Surrogate-model predictions

* diamond cubic Si (Fd-3m), Na on the Si site beside N in place of one Si atom: estimated HSE06 (remark: shallow levels aren't counted) transition level above valence band (0/-1) 0.93 eV